Surrogate-model predictions (not calculations):

Q: What does ML-HSE06 give for the P_{Al} defect in ordered In0.875Al0.125P in F-43m (remark: further charges may be stable)?
A: The donor level (0/+1) above Ev is 1.00 eV.

Q: What does ML-DD-RSH-CAM give for the Lu_{Zn} defect in CaZn2As2 in P-3m1 (remark: further charges may be stable)?
A: The donor level (0/+1) above Ev is 1.30 eV.

Q: What does ML-HSE06 give for the As_{Sn} defect in Cu2CdSnTeSe3 in Cm (remark: further charges may be stable)?
A: The donor level (0/+1) above Ev is 0.53 eV.

Q: What does ML-HSE06 give for As on Se's site in SrSe in Fm-3m (remark: further charges may be stable)?
A: The donor level (0/+1) above Ev is 0.39 eV.

Task: estimate the ML-r²SCAN with HSE06 band edges result for interstitial H in Zn2Ti3O8 in P4332 (remark: further charges may be stable).
Answer: donor level (0/+1) above Ev 3.98 eV

Q: What does ML-HSE06 give for the Cl_{O} defect in ordered Cd0.5Zn0.5O in Pna21 (remark: further charges may be stable)?
A: The donor level (0/+1) above Ev is 1.57 eV.

Task: estimate the ML-r²SCAN+rVV10 with HSE06 band edges result for Fe on Be's site in BeCd3Te4 in I-42m (remark: further charges may be stable).
Answer: donor level (0/+1) above Ev 0.30 eV

Q: What does ML-HSE06 give for F vacancy in C5H6F6O2 in P1 (remark: further charges may be stable)?
A: The donor level (0/+1) above Ev is 2.35 eV.

Task: estimate the ML-HSE06 result for Al on Ge's site in ZnAl2GeSb4 in Pmn21 (remark: further charges may be stable).
Answer: donor level (0/+1) above Ev 0.01 eV

Q: What does ML-r²SCAN with HSE06 band edges give for the Fe_{Sr} defect in SrCuScSe2S in Cmcm (remark: further charges may be stable)?
A: The donor level (0/+1) above Ev is 0.22 eV.

Task: estimate the ML-r²SCAN with HSE06 band edges result for the Mg_{Hf} defect in Hf3GeO8 in P-43m (remark: further charges may be stable).
Answer: donor level (0/+1) above Ev 0.95 eV

Task: estimate the ML-r²SCAN+rVV10 with HSE06 band edges result for the Cr_{In} defect in K2NaInAs2 in Cmce (remark: further charges may be stable).
Answer: donor level (0/+1) above Ev 0.43 eV

Q: What does ML-r²SCAN+rVV10 with HSE06 band edges give for the Zr_{Lu} defect in LuCuS2 in Pnma (remark: further charges may be stable)?
A: The donor level (0/+1) above Ev is 1.80 eV.

Task: estimate the ML-HSE06 result for Mo on Nb's site in KCu2NbSe4 in Ama2 (remark: further charges may be stable).
Answer: donor level (0/+1) above Ev 1.07 eV

Q: What does ML-DD-RSH-CAM give for the Se_{Sb} defect in α-Mg3Sb2 (remark: further charges may be stable)?
A: The donor level (0/+1) above Ev is 0.60 eV.

Task: estimate the ML-r²SCAN with HSE06 band edges result for the Zr_{La} defect in La2Si2O7 in C2/m (remark: further charges may be stable).
Answer: donor level (0/+1) above Ev 5.24 eV

Task: estimate the ML-DD-RSH-CAM result for Cs on Mo's site in Cs2MoO2F4 in Cmc21 (remark: further charges may be stable).
Answer: donor level (0/+1) above Ev 3.30 eV

Q: What does ML-r²SCAN with HSE06 band edges give for the N_{O} defect in Ag2CdO4 in I41/a (remark: further charges may be stable)?
A: The donor level (0/+1) above Ev is 0.88 eV.

Q: What does ML-HSE06 give for the Cl_{O} defect in Sr3VIn4RuO14 in Pnma (remark: further charges may be stable)?
A: The donor level (0/+1) above Ev is 1.99 eV.

Task: estimate the ML-r²SCAN with HSE06 band edges result for the Sm_{Sr} defect in SrWO4 in P4/nbm (remark: further charges may be stable; 4f levels left out).
Answer: donor level (0/+1) above Ev 4.37 eV

Task: estimate the ML-r²SCAN+rVV10 with HSE06 band edges result for the Se_{i} defect in Ta8Ag24Te21Se8S3 in Cmc21 (remark: further charges may be stable).
Answer: donor level (0/+1) above Ev 0.01 eV

Q: What does ML-r²SCAN with HSE06 band edges give for the W_{i} defect in tetragonal CaWO4 (remark: further charges may be stable)?
A: The donor level (0/+1) above Ev is 4.06 eV.

Q: What does ML-r²SCAN+rVV10 with HSE06 band edges give for the Mg_{Y} defect in BaYAgSe3 in Cmcm (remark: further charges may be stable)?
A: The donor level (0/+1) above Ev is 0.07 eV.

Task: estimate the ML-DD-RSH-CAM result for the Mg_{i} defect in Y2Mg3P4 in P2/m (remark: further charges may be stable).
Answer: donor level (0/+1) above Ev 1.16 eV

Task: estimate the ML-r²SCAN with HSE06 band edges result for the Te_{i} defect in CdFe2Te4 in Pc (remark: further charges may be stable).
Answer: donor level (0/+1) above Ev 0.38 eV

Task: estimate the ML-HSE06 result for the V_{N} defect in Mg2InSbN4 in Pmn21 (remark: further charges may be stable).
Answer: donor level (0/+1) above Ev 2.25 eV

Task: estimate the ML-HSE06 result for the Te_{N} defect in GeNBr in R-3m (remark: further charges may be stable).
Answer: donor level (0/+1) above Ev 2.23 eV

Task: estimate the ML-HSE06 result for the Sb_{Sn} defect in HfNiSn in F-43m (remark: further charges may be stable).
Answer: donor level (0/+1) above Ev 0.47 eV

Task: estimate the ML-r²SCAN+rVV10 with HSE06 band edges result for P on Te's site in Cs2LiTaTe4 in Fddd (remark: further charges may be stable).
Answer: donor level (0/+1) above Ev 0.30 eV

Task: estimate the ML-HSE06 result for C on Se's site in Mg2GeP2Se in P-1 (remark: further charges may be stable).
Answer: donor level (0/+1) above Ev 0.35 eV

Task: estimate the ML-HSE06 result for the Al_{Ga} defect in monoclinic CaGa2O4 (remark: further charges may be stable).
Answer: donor level (0/+1) above Ev 0.77 eV

Q: What does ML-r²SCAN with HSE06 band edges give for the V_{Sc} defect in ordered Sc0.2Al0.8N in P63mc (remark: further charges may be stable)?
A: The donor level (0/+1) above Ev is 1.36 eV.